Rough figures, taken from calculations and perturbed at random

Task: estimate the approximate HSE result for N on O's site next to a vacancy of O in HfO2 (space group Pca21) (remark: a level of N_O–v_O may be missing).
Answer: (-1/0) charge transition level above the VBM 4.11 eV

Q: What does approximate HSE give for La on Hf's site next to Ti on Hf's site in HfSiO4 (space group I41/amd)?
A: The (+1/+2) charge transition level above the VBM is 0.08 eV.